ML-DFT-r2SCAN predicts that HfTi6AlZn7Rh in No. 123 has a σ_abs/V for a small spherical nanoparticle in water at λ = 700–1350 nm of 4.49 μm²/μm³.

ML-DFT-r2SCAN gives Ta3AlN in Pm-3m a σ_abs/V for a small spherical nanoparticle in water at λ = 700–1350 nm of 5.23 μm²/μm³.

ML-DFT-r2SCAN predicts that ZrPt5As in P4/mmm has a σ_abs/V for a small spherical nanoparticle in water at λ = 700–1350 nm of 3.13 μm²/μm³.

ML-DFT-r2SCAN predicts that CaZr3AlHg2Pd2 in No. 148 has a σ_abs/V for a small spherical nanoparticle in water at λ = 700–1350 nm of 4.85 μm²/μm³.

ML-DFT-r2SCAN predicts that CaB2Rh3Au2 in P-3m1 has a σ_abs/V for a small spherical nanoparticle in water at λ = 700–1350 nm of 5.22 μm²/μm³.

ML-DFT-r2SCAN gives LaY3Mg6Ni2Ag7 in No. 70 a σ_abs/V for a small spherical nanoparticle in water at λ = 700–1350 nm of 4.69 μm²/μm³.

ML-DFT-r2SCAN predicts that Sr3Ag3Al8 in No. 71 has a σ_abs/V for a small spherical nanoparticle in water at λ = 700–1350 nm of 4.82 μm²/μm³.

ML-DFT-r2SCAN predicts that Ba4Al16FeRu2 in No. 164 has a σ_abs/V for a small spherical nanoparticle in water at λ = 700–1350 nm of 5.29 μm²/μm³.

ML-DFT-r2SCAN predicts that Cu8TeGe2 in No. 71 has a σ_abs/V for a small spherical nanoparticle in water at λ = 700–1350 nm of 4.92 μm²/μm³.

ML-DFT-r2SCAN gives Tm3N2Se in P-3m1 a σ_abs/V for a small spherical nanoparticle in water at λ = 700–1350 nm of 16.2 μm²/μm³.

ML-DFT-r2SCAN predicts that PdAuSb2 in No. 221 has a σ_abs/V for a small spherical nanoparticle in water at λ = 700–1350 nm of 2.89 μm²/μm³.

ML-DFT-r2SCAN predicts that ZrMn3Mo3Ru4 in P-1 has a σ_abs/V for a small spherical nanoparticle in water at λ = 700–1350 nm of 2.98 μm²/μm³.

ML-DFT-r2SCAN predicts that CaCuAs2 in No. 63 has a σ_abs/V for a small spherical nanoparticle in water at λ = 700–1350 nm of 4.51 μm²/μm³.

ML-DFT-r2SCAN gives In6Ge2Sn in C2/m a σ_abs/V for a small spherical nanoparticle in water at λ = 700–1350 nm of 1.80 μm²/μm³.

ML-DFT-r2SCAN gives Ag3Au7 in No. 12 a σ_abs/V for a small spherical nanoparticle in water at λ = 700–1350 nm of 0.694 μm²/μm³.

ML-DFT-r2SCAN predicts that AuCuGe2 in Pmc21 has a σ_abs/V for a small spherical nanoparticle in water at λ = 700–1350 nm of 2.99 μm²/μm³.

ML-DFT-r2SCAN predicts that Sr2KRh4Ge3 in P-4m2 has a σ_abs/V for a small spherical nanoparticle in water at λ = 700–1350 nm of 6.46 μm²/μm³.

ML-DFT-r2SCAN predicts that Ni3Ru5P4 in Pm has a σ_abs/V for a small spherical nanoparticle in water at λ = 700–1350 nm of 4.26 μm²/μm³.

ML-DFT-r2SCAN predicts that NbCrGa in No. 38 has a σ_abs/V for a small spherical nanoparticle in water at λ = 700–1350 nm of 3.65 μm²/μm³.

ML-DFT-r2SCAN gives AlCrSi4 in No. 123 a σ_abs/V for a small spherical nanoparticle in water at λ = 700–1350 nm of 3.39 μm²/μm³.

ML-DFT-r2SCAN gives Sc4Mg3Pt in P4/mmm a σ_abs/V for a small spherical nanoparticle in water at λ = 700–1350 nm of 6.81 μm²/μm³.

ML-DFT-r2SCAN gives ScTa4C4 in No. 87 a σ_abs/V for a small spherical nanoparticle in water at λ = 700–1350 nm of 5.14 μm²/μm³.

ML-DFT-r2SCAN predicts that LaAgIn11 in C2/m has a σ_abs/V for a small spherical nanoparticle in water at λ = 700–1350 nm of 1.83 μm²/μm³.

ML-r²SCAN+rVV10 predicts that rock-salt GdS has a σ_abs/V for a small spherical nanoparticle in water at λ = 700–1350 nm of 4.08 μm²/μm³.